ML-DFT (r2SCAN) predicts that intermetallic YSn10Mo2W7 (#186) has a K0 of 146 GPa.
ML-DFT (r2SCAN) gives magnesium gallium silicide (Mg4GaSi3) (#25) a K0 of 65 GPa.